Surrogate-model predictions

Calculations on Fd-3m LuIr2(100) on Pm-3n Nb3Au(111) with surrogate r2SCAN+rVV10 yield an ideal work of separation of 4.86 J m⁻². Calculations on a hexagonal Y5Ge3(0001)/bcc Cs(111) junction with surrogate r2SCAN+rVV10 yield an ideal work of separation of 0.68 J m⁻². Calculations on a cubic TiIr3(100)/orthorhombic BaI2(100) junction with surrogate r2SCAN+rVV10 (remark: this method failed a lab check: work of separation) yield an ideal work of separation of 0.99 J m⁻². With surrogate r2SCAN+rVV10, we obtain for a film of La(111) on C-ended antiperovskite-type Ti3AlC(111) (remark: this method has passed no lab check, and failed one on pairs that react) an ideal work of separation of 3.03 J m⁻². Calculations on a perovskite KMgH3(110)/fluorite CaF2(111) junction with surrogate r2SCAN+rVV10 yield an ideal work of separation of 0.53 J m⁻². Calculations on a cubic RhSi(100)/tetragonal Nb3Si(100) junction with surrogate r2SCAN+rVV10 yield an ideal work of separation of 3.7 J m⁻². Calculations on a hexagonal BeO(10-10)/orthorhombic SrCaGe(001) junction with surrogate r2SCAN+rVV10 yield an ideal work of separation of 0.9 J m⁻². With surrogate r2SCAN+rVV10, we obtain for a film of CuAu(101) on Si-ended A15-type V3Si(111) (remark: this method has passed no lab check, and failed one on pairs that react) an ideal work of separation of 3.13 J m⁻². Calculations on an orthorhombic YGe3(010)/cubic ZrMo2(111) junction with surrogate r2SCAN+rVV10 yield an ideal work of separation of 4.41 J m⁻². With surrogate r2SCAN+rVV10, we obtain for an orthorhombic Ir2Si(010)/fcc Pt(111) junction an ideal work of separation of 4.13 J m⁻². Calculations on I4/mmm MoSi2(101) on Pnma Sr2Si(010) with surrogate r2SCAN+rVV10 (remark: this method failed a lab check: work of separation) yield an ideal work of separation of 2.13 J m⁻². Calculations on an A15 Cr3Si(111)/antiperovskite Na3OCl(100) junction with surrogate r2SCAN+rVV10 (remark: this method failed a lab check: work of separation) yield an ideal work of separation of 2.15 J m⁻². Calculations on a film of Sr(001) on ZrO2(100) (polar orthorhombic hafnia type) with surrogate r2SCAN+rVV10 (remark: this method failed a lab check: a work of adhesion's change between two substrates) yield an ideal work of separation of 1.39 J m⁻². With surrogate r2SCAN+rVV10, we obtain for a tetragonal Ir3Si(001)/orthorhombic MgTi2O5(110) junction (remark: this method failed a lab check: work of separation) an ideal work of separation of 1.5 J m⁻². With surrogate r2SCAN+rVV10, we obtain for an orthorhombic AuSn4(010)/cubic SrMg(100) junction an ideal work of separation of 1.58 J m⁻². With surrogate r2SCAN+rVV10, we obtain for Pm-3n V3Ge(110) on P63/mcm Sc5Ge3(10-10) an ideal work of separation of 3.57 J m⁻².